| Compound | Space group | Theory | Result |
|---|---|---|---|
| Y15Fe13Pt2Rh3 | P4/mmm | ML-DFT (r2SCAN) | plasma frequency 2.8 eV |
| tetragonal CrFeAl4 | P4/mmm, No. 123 | ML-DFT (r2SCAN) | plasma frequency 1.8 eV |
| Sc4Sb2N | I4/mmm | ML-DFT (r2SCAN) | plasma frequency 2.8 eV |
| rhombohedral Sc18Sb2AsO36 | R-3, No. 148 | ML-DFT (r2SCAN) | plasma frequency 0.6 eV |
| LiPd6Pt | Fm-3m | ML-DFT (r2SCAN) | plasma energy in r2SCAN 5.7 eV |
| Cr3Au | P3 | ML-DFT (r2SCAN) | plasma frequency 1.9 eV |
| Sc4Au3Al | R-3m | ML-r2SCAN+rVV10 | plasma frequency 3.9 eV |
| tetragonal Ce10Zr3Ga3Cu3Si11 | P4/nmm, No. 129 | ML-DFT (r2SCAN) | plasma frequency 1.6 eV |
| Ba8AsN4 | P-6m2 | ML-r2SCAN+rVV10 | plasma frequency 1.0 eV |
| tetragonal SrPt4Si4 | I422, No. 97 | ML-DFT (r2SCAN) | plasma frequency 2.3 eV |
| Ba2ScGa2CuPd2 | P-3m1 | ML-r2SCAN+rVV10 | plasma frequency 3.8 eV |
| Li5Si3B12 | I-4m2 | ML-DFT (r2SCAN) | plasma frequency 3.2 eV |
| orthorhombic V3SnAs2 | Cmcm, No. 63 | ML-DFT (r2SCAN) | plasma frequency 1.7 eV |
| orthorhombic FeNi3 | Pmmm, No. 47 | ML-DFT (r2SCAN) | plasma frequency 6.7 eV |
| Cr8C4N3 | C2/m | ML-DFT (r2SCAN) | plasma frequency 2.0 eV |
| tetragonal Nd5Ga2Si | I4/mcm, No. 140 | ML-DFT (r2SCAN) | plasma frequency 1.9 eV |